These calculated values have been blurred a little, so none is exact

| Compound | System | Method | Pair binding energy for V_O^{×} + V_O^{•} ⇌ (V_O–V_O)^{•} (positive means attraction) [eV] |
|---|---|---|---|
| monoclinic ZrO2 | V_O-V_O associate | approximate DFT-HSE06 | 0.23 |